Surrogate-model predictions

Crystal	Symmetry	System	Method	Result
cubic BN	-	single Ca atom replacing B in the first coordination shell of Mg at a site normally held by B	estimated HSE06	energy released by the reaction Ca_B(-1) + Mg_B(-1) → Ca_B–Mg_B(-2) -0.75 eV
bulk 2H-MoS2	-	nearest-neighbour configuration of one W atom in place of a host Mo atom and Re occupying one Mo site	ML-estimated HSE06	binding energy (positive if they attract) (Re_Mo(+1) + W_Mo(0) → Re_Mo–W_Mo(+1)) -0.19 eV
monoclinic ZrO2	P21/c	nearest-neighbor pair of a H_i interstitial and a C_Zr substitution	ML-estimated HSE06	binding energy (positive if they attract) (Fermi level at mid-gap) 1.32 eV
HfZrO4	Pc	complex of Sb at a site normally held by Hf and Hf on the Zr sublattice at nearest-neighbour separation, an ordered alloy	estimated HSE06	binding energy (positive if they attract) (between neutral defects) 0.09 eV